Estimates for ideal, clean interfaces

With ML-estimated r²SCAN+rVV10, we obtain for cubic V3Sb (100) deposited on cubic Cs2PtCl6 (100) (remark: this method failed a lab check: work of separation) a work of separation per unit area of 0.55 J/m².
Calculations on cubic V3Sb (110) deposited on hexagonal MoSe2 (0001) with ML-estimated r²SCAN+rVV10 (remark: this method failed a lab check: work of separation) yield a work of separation per unit area of 1.99 J/m².
With ML-estimated r²SCAN+rVV10, we obtain for cubic LaPb3 (100) deposited on cubic TiC (100) a work of separation per unit area of 1.64 J/m².
Calculations on hexagonal Ti2AlN (0001) deposited on cubic TlCl (100) with ML-estimated r²SCAN+rVV10 (remark: this method failed a lab check: work of separation) yield a work of separation per unit area of 1 J/m².
Calculations on C2/m Y2Si2O7(110) on P4/nmm LaOF(100) with ML-estimated r²SCAN+rVV10 yield a work of separation per unit area of 1.53 J/m².
With ML-estimated r²SCAN+rVV10, we obtain for hexagonal La (0001) deposited on trigonal MgBr2 (0001) (remark: this method failed a lab check: work of separation) a work of separation per unit area of 0.37 J/m².
With ML-estimated r²SCAN+rVV10, we obtain for cubic Fe (111) deposited on hexagonal PtSb (10-11) a work of separation per unit area of 3.04 J/m².
With ML-estimated r²SCAN+rVV10, we obtain for orthorhombic Sr3GeO (100) deposited on tetragonal LaOF (100) a work of separation per unit area of 1.32 J/m².
With ML-estimated r²SCAN+rVV10, we obtain for cubic CoAl (110) deposited on cubic BeTe (110) (remark: this method failed a lab check: work of separation) a work of separation per unit area of 1.41 J/m².
Calculations on a film of Ba (110) on B-ended aluminium diboride-type TaB2 (0001) with ML-estimated r²SCAN+rVV10 (remark: this method has passed no lab check, and failed one on pairs that react) yield an interface separation energy of 2.59 J/m².
With ML-estimated r²SCAN+rVV10, we obtain for cubic LaRu2 (111) deposited on tetragonal HgCdTe2 (001) [zincblende (100)] (remark: this method failed a lab check: work of separation) a work of separation per unit area of 2 J/m².
With ML-estimated r²SCAN+rVV10, we obtain for cubic Nb (110) deposited on monoclinic TaSb2 (20-1) a work of separation per unit area of 2.86 J/m².
With ML-estimated r²SCAN+rVV10, we obtain for a film of Sr (001) on molybdenum disilicide-type MoSi2 (101) (remark: this method has passed no lab check, and failed one on pairs that react) an interface separation energy of 2.05 J/m².
With ML-estimated r²SCAN+rVV10, we obtain for orthorhombic IrGe (011) deposited on hexagonal Mg (0001) a work of separation per unit area of 2.24 J/m².
Calculations on orthorhombic HfGe2 (001) deposited on monoclinic LaNbO4 (010) with ML-estimated r²SCAN+rVV10 (remark: this method failed a lab check: work of separation) yield a work of separation per unit area of 1.09 J/m².
With ML-estimated r²SCAN+rVV10, we obtain for tetragonal ZrS (001) deposited on cubic Ag (100) a work of separation per unit area of 1 J/m².
With ML-estimated r²SCAN+rVV10, we obtain for cubic BaSnO3 (110) deposited on orthorhombic LaYO3 (001) a work of separation per unit area of 2.86 J/m².
With ML-estimated r²SCAN+rVV10, we obtain for hexagonal TaSi2 (10-10) deposited on hexagonal YB2 (10-11) a work of separation per unit area of 3.5 J/m².
Calculations on cubic LiBr (100) deposited on trigonal La2O2S (01-11) with ML-estimated r²SCAN+rVV10 yield a work of separation per unit area of 0.64 J/m².
Calculations on tetragonal Nb4N5 (001) deposited on cubic Th (100) with ML-estimated r²SCAN+rVV10 yield a work of separation per unit area of 3.06 J/m².
Calculations on rhombohedral CuAlO2 (01-12) deposited on orthorhombic BaH2 (001) with ML-estimated r²SCAN+rVV10 yield a work of separation per unit area of 0.7 J/m².
Calculations on hexagonal MoN (11-20) deposited on cubic AlAs (110) with ML-estimated r²SCAN+rVV10 (remark: this method failed a lab check: work of separation) yield a work of separation per unit area of 1.84 J/m².
With ML-estimated r²SCAN+rVV10, we obtain for I4/mcm KInTe2(211) on Fm-3m NaI(100) a work of separation per unit area of 0.21 J/m².
Calculations on cubic Ni3Si (110) deposited on trigonal BaMg2As2 (0001) with ML-estimated r²SCAN+rVV10 (remark: this method failed a lab check: work of separation) yield a work of separation per unit area of 2.33 J/m².